Machine-learning estimates, not calculations

Sm(0001) (P63/mmc) covered by AcH2(111) (Fm-3m) by ML-r2SCAN+rVV10 -> work of separation 1.55 J/m²
Mg(10-10) (P63/mmc) covered by TaRu(110) (P4/mmm) by ML-r2SCAN+rVV10 -> work of separation 2.79 J/m²
fluorite-structured SrF2(110)–Os(0001) interface by ML-r2SCAN+rVV10 (remark: this method failed a lab check: a work of adhesion's change between two substrates) -> work of separation 0.49 J/m²
Y(0001) on SiO2(111) (α-cristobalite structure) by ML-r2SCAN+rVV10 (remark: this method failed a lab check: a work of adhesion's change between two substrates) -> work of separation 2.09 J/m²
Ta2GaC(0001) (P63/mmc) covered by MgPd(110) (Pm-3m) by ML-r2SCAN+rVV10 -> work of separation 3.49 J/m²
P63/mmc V2GaC(10-10) on Pnma BaCeO3(001) by ML-r2SCAN+rVV10 (remark: this method failed a lab check: work of separation) -> work of separation 1.42 J/m²
Ta2Se3(10-1) (P21/m) covered by Ni(100) (Fm-3m) by ML-r2SCAN+rVV10 -> work of separation 1.82 J/m²
RbTbS2(10-14) (R-3m) covered by Hf5Ge3(10-11) (P63/mcm) by ML-r2SCAN+rVV10 (remark: this method failed a lab check: work of separation) -> work of separation 1.58 J/m²
Li2CeP2(0001) (P-3m1) covered by NdSe(100) (Fm-3m) by ML-r2SCAN+rVV10 (remark: this method failed a lab check: work of separation) -> work of separation 0.78 J/m²
Cr(100) (Im-3m) covered by IrO2(110) (P42/mnm) by ML-r2SCAN+rVV10 -> work of separation 4.59 J/m²
P63mc Ru7B3(0001) on P-3m1 HfSe2(0001) by ML-r2SCAN+rVV10 (remark: this method failed a lab check: work of separation) -> work of separation 1.64 J/m²
BiInO3(100) (Pna21) covered by AlInAs2(112) (P-4m2) [zincblende (110)] by ML-r2SCAN+rVV10 -> work of separation 1.51 J/m²
TiN(100) (Fm-3m) covered by Tb(0001) (P63/mmc) by ML-r2SCAN+rVV10 -> work of separation 2.4 J/m²
Cmcm YGe3(010) on P-3m1 BaMg2P2(0001) by ML-r2SCAN+rVV10 (remark: this method failed a lab check: work of separation) -> work of separation 1.43 J/m²
ZnS(100) (F-43m) covered by SrRuO3(010) (Pnma) by ML-r2SCAN+rVV10 (remark: this method failed a lab check: work of separation) -> work of separation 1.62 J/m²
YPt3(110) (Pm-3m) covered by Ti3Se4(10-10) (P63/m) by ML-r2SCAN+rVV10 -> work of separation 2.5 J/m²
DyNiSb(100) (F-43m) covered by HfPdSn(100) (F-43m) by ML-r2SCAN+rVV10 -> work of separation 3.13 J/m²
NaRhO2(0001) (R-3m) covered by Hf5Si3(10-10) (P63/mcm) by ML-r2SCAN+rVV10 (remark: this method failed a lab check: work of separation) -> work of separation 0.86 J/m²
InSb(110) (F-43m) covered by KMgF3(110) (Pm-3m) by ML-r2SCAN+rVV10 -> work of separation 0.4 J/m²
ZnSnF6(11-20) (R-3) covered by SrS(100) (Fm-3m) by ML-r2SCAN+rVV10 -> work of separation 0.84 J/m²
LiO(0001) (P63/mmc) covered by Rb2PtC2(10-10) (P-3m1) by ML-r2SCAN+rVV10 -> work of separation 1.15 J/m²
Pm-3m RuAl(110) on Fm-3m Pb(100) by ML-r2SCAN+rVV10 -> work of separation 2.18 J/m²
Ta2Ni(110) (I4/mcm) covered by As(0001) (R-3m) by ML-r2SCAN+rVV10 -> work of separation 3.26 J/m²
CaSe(100) (Fm-3m) covered by Bi2OS2(001) (P4/nmm) by ML-r2SCAN+rVV10 -> work of separation 0.36 J/m²